Estimates for ideal, clean interfaces

crystal	theory	remark	result
Ca(001) on Ti-ended TiB2(0001) (aluminium diboride structure)	estimated r2SCAN+rVV10	this method has passed no lab check, and failed one on pairs that react	interface separation energy 2.1 J m-2
TlSe (211) [I4/mcm] grown on Ga$_{2}$O$_{3}$ (100) [C2/m]	estimated r2SCAN+rVV10	-	work of separation per unit area 0.4 J m-2
P-3m1 SnS2(0001) on P3121 Te(10-10)	estimated r2SCAN+rVV10	-	work of separation per unit area 0.2 J m-2
Pm-3m ScAl3(100) on Fd-3m Fe3O4(100)	estimated r2SCAN+rVV10	-	work of separation per unit area 2.9 J m-2
AgMg (110) on N-ended Ti$_{3}$AlN (111) (antiperovskite type)	estimated r2SCAN+rVV10	this method has passed no lab check, and failed one on pairs that react	interface separation energy 2.2 J m-2
Cmc21 Gd3GaO6(110) on Immm K2PtS2(001)	estimated r2SCAN+rVV10	-	work of separation per unit area 0.9 J m-2
LaAlO$_{3}$ (11$\bar{2}$0) [R$\bar{3}$c] grown on Y$_{2}$O$_{3}$ (110) [Ia$\bar{3}$]	estimated r2SCAN+rVV10	-	work of separation per unit area 1.8 J m-2
TiW (111) [Fd$\bar{3}$m] [bcc (111)] grown on ZrRu (110) [Pm$\bar{3}$m]	estimated r2SCAN+rVV10	-	work of separation per unit area 3.8 J m-2
Ag (111) [Fm$\bar{3}$m] grown on Ba$_{2}$ZrO$_{4}$ (110) [I4/mmm]	estimated r2SCAN+rVV10	this method failed a lab check: work of separation	work of separation per unit area 0.7 J m-2
NbIr (101) [P4/mmm] grown on Co$_{2}$FeGa (100) [Fm$\bar{3}$m]	estimated r2SCAN+rVV10	-	work of separation per unit area 4.5 J m-2
Pm-3m BaZrO3(100) on Ia-3 AgSbF6(100)	estimated r2SCAN+rVV10	-	work of separation per unit area 1.1 J m-2
TbAs (100) [Fm$\bar{3}$m] grown on LuPO$_{4}$ (110) [I4$_{1}$/amd]	estimated r2SCAN+rVV10	this method failed a lab check: work of separation	work of separation per unit area 0.7 J m-2
Ta (110) [Im$\bar{3}$m] grown on MoO$_{2}$ (101) [P4$_{2}$/mnm]	estimated r2SCAN+rVV10	-	work of separation per unit area 4.1 J m-2
AgMg(110) on Ca-ended CaSnO3(010) (orthorhombic perovskite structure)	estimated r2SCAN+rVV10	this method failed a lab check: a work of adhesion's change between two substrates	interface separation energy 1.1 J m-2
Ti$_{5}$Te$_{4}$ (110) [I4/m] grown on YGe (010) [Cmcm]	estimated r2SCAN+rVV10	-	work of separation per unit area 1.1 J m-2
Rh(111) on SiC(11−20) (4H structure)	estimated r2SCAN+rVV10	this method failed its lab check	interface separation energy 3.8 J m-2
LiCl (100) [Fm$\bar{3}$m] grown on CaSnO$_{3}$ (010) [Pnma]	estimated r2SCAN+rVV10	-	work of separation per unit area 0.7 J m-2
RbTmS$_{2}$ (10$\bar{1}$1) [R$\bar{3}$m] grown on PbBr$_{2}$ (101) [Pnma]	estimated r2SCAN+rVV10	-	work of separation per unit area 0.6 J m-2
Pt$_{3}$Si (10$\bar{1}$) [C2/m] grown on Ga$_{2}$AsP (112) [P$\bar{4}$m2] [zincblende (110)]	estimated r2SCAN+rVV10	this method failed a lab check: work of separation	work of separation per unit area 1.9 J m-2
FeAl$_{3}$Si$_{2}$ (001) [Pbcn] grown on KF (100) [Fm$\bar{3}$m]	estimated r2SCAN+rVV10	this method failed a lab check: work of separation	work of separation per unit area 0.6 J m-2
Cu$_{2}$CdGeSe$_{4}$ (001) [I$\bar{4}$2m] grown on Ba$_{3}$TiS$_{5}$ (001) [I4/mcm]	estimated r2SCAN+rVV10	-	work of separation per unit area 0.7 J m-2
P63/mmc NbSe2(0001) on P6322 BaAl2O4(0001)	estimated r2SCAN+rVV10	this method failed a lab check: work of separation	work of separation per unit area 0.5 J m-2
GaSb (110) [F$\bar{4}$3m] grown on ZrCoBi (110) [F$\bar{4}$3m]	estimated r2SCAN+rVV10	-	work of separation per unit area 2.2 J m-2
Ga$_{2}$O$_{3}$ (10$\bar{1}$1) [R$\bar{3}$c] grown on BaTiF$_{6}$ (01$\bar{1}$2) [R$\bar{3}$m]	estimated r2SCAN+rVV10	-	work of separation per unit area 0.7 J m-2